Estimates, from a fitted model

# ML-estimated thermal conductivity k [W/mK]
SrAs3: 1.19
Fe5In3O12: 8.3
In2Ru: 4.33
CsMgSb: 2.25
Sc1.12Ir0.98In0.675Nb0.225: 16.6
ordered Cd0.9375Hg0.0625Se0.8125S0.1875: 2.28
SbTl3O4: 1.31
Nb4.7223V0.0477Te4: 3.97
Rb2Sm6Cd3F26: 1.15
Zn0.8Mg0.2Se: 4.39
BaZr2Cu2: 10.7
CsNaTe: 0.72
ErCoSb: 2.31
Gd5NbO10: 1.41
La2Mn2O7: 3.43
CdCrO2: 6.2